Predictions of a model fitted to DFT for possibly hypothetical materials

With ML-r²SCAN+rVV10, we obtain for KAuUSe3 (Cmcm) (at 300 K) a CV/V of 1.50 MJ/(m³ K).
Calculations on C4H6FN3Hg (I-42d) with ML-r²SCAN+rVV10 shifted to the HSE06 gap yield an Abbe number Vd of 35.8.
Calculations on C10H12O4Br (P2_1, monoclinic) with ML-DFT (r2SCAN) yield a r2SCAN gap without SOC of 3.25 eV.
With ML-DFT (r2SCAN), we obtain for Ga3AlU2O12 (Cm, monoclinic) a Js of 0.016 T.
Calculations on Pb7SnS16 (Cm, monoclinic) (T = 300 K) with ML-r²SCAN+rVV10 yield a heat-capacity-weighted anharmonic linewidth-to-frequency ratio in percent of 5.33.
With ML-DFT (r2SCAN), we obtain for Ag3Si3Ga8 (Immm, orthorhombic) a density of 6.33 g cm⁻³.
Calculations on the TaSi2 (0001) [P6_422]/Li3Sb (111) [Fm-3m] interface, fit 2 with ML-r²SCAN+rVV10 with HSE06 band edges (remark: this method failed a lab check) yield an EF − Ev at the interface of 0.51 eV.
Calculations on RuCaTeO6 (P-31c, trigonal) with ML-DFT (r2SCAN) yield an averaged LO-phonon energy ELO of 58.4 meV.
Calculations on CsV3O12Se2 (P6_3, hexagonal) with ML-DFT (r2SCAN) yield a V/N of 14.8 Å^3/atom.
Calculations on In3Cu5 (Pbam, orthorhombic) with ML-DFT (r2SCAN) yield an Im ε_inter at ħω = 1.5 eV of 24.5.
Calculations on Ag5CuNiZr (I4mm, tetragonal) with ML-DFT (r2SCAN) yield a volume-specific absorption cross-section σ_abs/V of a small sphere in H₂O (700–1350 nm) of 4.87 μm²/μm³.
Calculations on Y3IrMn2Sn3 (P-62m) with ML-DFT (r2SCAN) yield an unscreened Drude plasma energy of 2.02 eV.